A fitted model's guesses for materials that may not exist (not first-principles results).

When HgC10Pd2H8Br2 (Cmmm) is calculated with ML-r2SCAN+rVV10, the ΔE(VB1–VB2) is 0.248 eV.